Machine-learning estimates, not calculations

ML-predicted r2SCAN+rVV10 predicts that NdCd(100) deposited on Ni₃Si(110) has an ideal work of separation of 3.97 J m⁻². ML-predicted r2SCAN+rVV10 gives Fm-3m ThN(100) on P-42m AgIn5Se8(001) (remark: this method failed a lab check: work of separation) an ideal work of separation of 1.52 J m⁻². ML-predicted r2SCAN+rVV10 gives Cu₃Ge(001) deposited on KH(100) (remark: this method failed a lab check: work of separation) an ideal work of separation of 0.85 J m⁻². ML-predicted r2SCAN+rVV10 predicts that PbSe(111) deposited on SrCuAs(0001) has an ideal work of separation of 1.9 J m⁻². ML-predicted r2SCAN+rVV10 gives Os(10-10) deposited on hexagonal Co(10-10) an ideal work of separation of 4.71 J m⁻². ML-predicted r2SCAN+rVV10 gives Ni₂In₃(10-10) deposited on TaNi₃(001) an ideal work of separation of 3.79 J m⁻². ML-predicted r2SCAN+rVV10 gives Co₂B(101) deposited on SnO₂(110) (remark: this method failed a lab check: work of separation) an ideal work of separation of 1.67 J m⁻². ML-predicted r2SCAN+rVV10 predicts that In(101)/CdF₂(111) (fluorite structure) (remark: this method failed a lab check: a work of adhesion's change between two substrates) has an ideal work of separation of 0.57 J m⁻². ML-predicted r2SCAN+rVV10 gives Mg₃P₂O₈(011) deposited on GdNbO₄(010) an ideal work of separation of 0.82 J m⁻². ML-predicted r2SCAN+rVV10 gives R-3m Bi(0001) on P-3m1 MgBr2(0001) (remark: this method failed a lab check: work of separation) an ideal work of separation of 0.22 J m⁻². ML-predicted r2SCAN+rVV10 gives Ni₃P(100) deposited on TaNi₂(112) an ideal work of separation of 4.91 J m⁻². ML-predicted r2SCAN+rVV10 predicts that FeP₂(101) deposited on CuBr(100) has an ideal work of separation of 0.95 J m⁻². ML-predicted r2SCAN+rVV10 gives AgGaS₂(101) deposited on ScNiSb(110) an ideal work of separation of 1.61 J m⁻². ML-predicted r2SCAN+rVV10 predicts that Zr₂Se(110) deposited on TaSe₃(10-2) has an ideal work of separation of 2.74 J m⁻². ML-predicted r2SCAN+rVV10 gives P63/mmc NiSb(10-10) on Pm-3n Nb3Ge(100) an ideal work of separation of 2.96 J m⁻². ML-predicted r2SCAN+rVV10 predicts that Pnnm FeP2(101) on I-42m Cu2CdSnS4(001) has an ideal work of separation of 0.94 J m⁻². ML-predicted r2SCAN+rVV10 predicts that TaAs₂(10-1) deposited on In(110) has an ideal work of separation of 1.05 J m⁻². ML-predicted r2SCAN+rVV10 gives Re(10-10) deposited on tetragonal BaTiO₃(100) (remark: this method failed a lab check: work of separation) an ideal work of separation of 2.61 J m⁻². ML-predicted r2SCAN+rVV10 predicts that ThN(111) deposited on LaH₂(111) has an ideal work of separation of 2.12 J m⁻². ML-predicted r2SCAN+rVV10 gives TaMoN(001) deposited on Ta₂C(0001) an ideal work of separation of 3.11 J m⁻². ML-predicted r2SCAN+rVV10 predicts that HgF₂(110) deposited on cubic LaAlO₃(110) has an ideal work of separation of 2.74 J m⁻². ML-predicted r2SCAN+rVV10 predicts that PdTe(10-10) deposited on SrHfO₃(010) (remark: this method failed a lab check: work of separation) has an ideal work of separation of 0.57 J m⁻². ML-predicted r2SCAN+rVV10 gives Mo(100) deposited on WTe₂(001) an ideal work of separation of 1.87 J m⁻². ML-predicted r2SCAN+rVV10 gives PbSe(100) deposited on BP(110) an ideal work of separation of 0.53 J m⁻².